Q: What does ML-DFT (r2SCAN) give for CoMo3 (No. 225)?
A: The vibrational contribution to the free energy at 600 K is -134 meV/atom.